Na8In6Sn2Pt3(0001) [P-3m1, no. 164] by ML-r2SCAN meta-GGA -> surface energy γ 0.25 J/m²
InScP2 [I-42d], P on Sc's site by ML-HSE06 hybrid DFT (remark: further charges may be stable) -> (+/0) CTL above the VBM 1.12 eV
Fr2ZnPoI8(100) [P4/nmm, no. 129], from the bulk band edges by ML-HSE06 hybrid DFT -> ionization energy 6.33 eV
Pd host with P solute at T = 650 K by ML-r2SCAN meta-GGA -> grain-boundary segregation free energy ΔG_seg -1.28 eV
Zr2Rh/AlGaN2(0001) Schottky contact by ML-r2SCAN meta-GGA -> interfacial energy -0.96 J/m²
Tl3BSe3 [P2_1/m, no. 11], Tl_i by ML-r2SCAN+rVV10 with HSE06 band edges (remark: further charges may be stable) -> (+/0) CTL above the VBM 1.15 eV
NiY2TiO6 [R3, no. 146], v_O⁰, O-rich conditions by ML-r2SCAN+U -> defect formation enthalpy ΔHf 6.10 eV
Ho2O2Se(0001) [P-3m1]/CuGaSe2(110) [I-42d] heterojunction by ML-r2SCAN+rVV10 with HSE06 band edges (remark: 4f levels left out) -> barrier height for holes going from Ho2O2Se to CuGaSe2 -0.41 eV
I4/mmm Ba2ZnN2(101) on P63/mmc YSF(0001) by ML-r2SCAN+rVV10 with HSE06 band edges -> barrier height for holes going from Ba2ZnN2 to YSF 2.54 eV
NbPt2/diamond(111) Schottky contact by ML-r2SCAN meta-GGA -> interfacial energy 3.85 J/m²
Pb7H6BNO3 [P2_1/c, no. 14] by ML-HSE06 hybrid DFT -> estimated energy band gap 1.69 eV
MoIn3Zn12 [P4/mmm, no. 123], In–Zn antisite pair, charge: 0 by ML-r2SCAN meta-GGA -> formation energy of a close antisite pair -0.07 eV
LaSb5O12 [R-3m, no. 166], N_O by ML-HSE06 hybrid DFT (remark: further charges may be stable) -> (0/-) CTL above the VBM 2.12 eV
Ni13Al2Te5(100) [I4/m, no. 87] by ML-r2SCAN+rVV10 -> surface energy γ 0.45 J/m²
ScSmO2Te [I4mm], temperature: 300 by ML-r2SCAN meta-GGA -> isotope-pure κph at T = 300 K, averaged over directions (BTE, r2SCAN) 5.6 W/m-K
AlVTe4 [Pnma, no. 62] by ML-r2SCAN+rVV10 -> intraband plasma frequency 0.97 eV
interface of AlxGa1−xAs (x = 0.125) with GaAs1−xSbx (x = 0.9375) (substrate: InAs(001)) by ML-HSE06 + spin-orbit coupling (remark: this method failed a lab check) -> barrier height for holes going from Al0.125Ga0.875As to GaAs0.0625Sb0.9375 -0.31 eV
NCa3Ir [Cmc2_1, no. 36] by ML-r2SCAN+rVV10 -> formation enthalpy -0.63 eV/atom
Zr2Zn2Sn(131) [Fdd2, no. 43] by ML-r2SCAN meta-GGA -> electron work function 4.12 eV
AgInGeO4 [I-4, no. 82] by ML-r2SCAN and r2SCAN+rVV10 -> static dielectric constant ε0 8.0
C3H6BrLiN2 [P2_1/c, no. 14] by ML-r2SCAN+rVV10 (remark: without LO-TO splitting) -> highest phonon wavenumber at q = 0 (without LO–TO splitting) 3434 1/cm
SrCoIO6 [P312, no. 149], v_O⁰, O-rich conditions by ML-r2SCAN meta-GGA -> defect formation enthalpy ΔHf 2.27 eV
tin monotelluride (SnTe) [P6_3/mmc, no. 194], v_Te⁰, Te-rich conditions by ML-r2SCAN+rVV10 -> defect formation enthalpy ΔHf 2.12 eV
Ru2P/AlGaN2(10-10) Schottky contact by ML-r2SCAN with HSE06 band edges (remark: this method failed a lab check) -> φBn 1.81 eV